Predictions of a model fitted to DFT for known or invented materials (not simulated directly).

Within ML-r2SCAN+rVV10, amorphous La78Hf22 oxide (remark: a learned potential made the glass) is found to have a Young's modulus E of 88 GPa.